| formula | space group | theory | result |
|---|---|---|---|
| Ba3AuSn3 | C2/m | ML-r²SCAN | G 20.2 GPa |
| Y6Pd5Pt | P-1 | ML-r²SCAN | formation energy -0.96 eV atom⁻¹ |